Estimated by a model fitted to DFT

{"compound": "InGaZnO4", "space_group": "P2/m", "system": "H-As pair (H_i–As_Zn), alloy with ordered site occupancy", "method": "surrogate HSE06", "remark": "shallow levels aren't counted", "ε(+4/+3) − Ev [eV]": 1.33}
{"compound": "hexagonal La2O3", "system": "Sc-Mg pair (Sc_La–Mg_La)", "method": "ML-predicted HSE06", "remark": "shallow levels aren't counted", "ε(+1/−1) − Ev [eV]": 0.87}
{"compound": "zinc-blende GaSb", "space_group": "F-43m", "system": "Na on Ga's site next to interstitial Mn", "method": "ML-estimated HSE06", "remark": "shallow levels aren't counted", "ε(+1/0) − Ev [eV]": 0.02}
{"compound": "β-Si3N4", "space_group": "P63/m", "system": "P-Li pair (P_Si–Li_Si)", "method": "ML-HSE06", "remark": "shallow levels aren't counted", "ε(0/−1) − Ev [eV]": 1.48}
{"compound": "cubic CaF2", "system": "vacancy-Ag pair (V_F–Ag_Ca)", "method": "surrogate HSE06", "remark": "shallow levels aren't counted", "ε(+1/0) − Ev [eV]": 1.7}
{"compound": "HfZrO4", "space_group": "Pc", "system": "B on Zr's site next to Sr on Hf's site, an ordered alloy", "method": "ML-predicted HSE06", "remark": "shallow levels aren't counted", "ε(0/−1) − Ev [eV]": 1.06}
{"compound": "cubic ZnS", "system": "C-Cl pair (C_i–Cl_S)", "method": "ML-HSE06", "remark": "shallow levels aren't counted", "ε(+3/+2) − Ev [eV]": 0.25}
{"compound": "HfO2", "space_group": "Pca21", "system": "P on Hf's site next to a vacancy of Hf", "method": "estimated HSE06", "remark": "shallow levels aren't counted", "ε(−5/−7) − Ev [eV]": 5.68}
{"compound": "GaN", "system": "P-Li pair (P_Ga–Li_Ga)", "method": "ML-predicted HSE06", "remark": "shallow levels aren't counted", "ε(+1/0) − Ev [eV]": 0.52}
{"compound": "monoclinic Ga2O3", "system": "vacancy-Mo pair (V_O–Mo_Ga)", "method": "surrogate HSE06", "remark": "shallow levels aren't counted", "ε(+1/0) − Ev [eV]": 3.04}
{"compound": "cassiterite (SnO2)", "system": "Te-Se pair (Te_O–Se_O)", "method": "estimated HSE06", "remark": "shallow levels aren't counted", "ε(+6/+4) − Ev [eV]": 0.36}
{"compound": "tetragonal SrTiO3", "system": "H-Zr pair (H_i–Zr_Sr)", "method": "ML-predicted HSE06", "remark": "shallow levels aren't counted", "ε(+3/+1) − Ev [eV]": 3.22}
{"compound": "cubic In2O3", "system": "Sb-Ba pair (Sb_In–Ba_In)", "method": "ML-HSE06", "remark": "shallow levels aren't counted", "ε(+2/+1) − Ev [eV]": 0.24}
{"compound": "diamond cubic Si", "space_group": "Fd-3m", "system": "interstitial Cu next to interstitial Ni", "method": "estimated HSE06", "remark": "shallow levels aren't counted", "ε(+1/0) − Ev [eV]": 0.97}
{"compound": "rutile GeO2", "system": "vacancy-Nb pair (V_Ge–Nb_Ge)", "method": "ML-estimated HSE06", "remark": "shallow levels aren't counted", "ε(−2/−3) − Ev [eV]": 1.75}
{"compound": "Ge", "system": "defect pair of interstitial vanadium and interstitial F", "method": "ML-estimated HSE06", "remark": "shallow levels aren't counted", "ε(+1/0) − Ev [eV]": 0.45}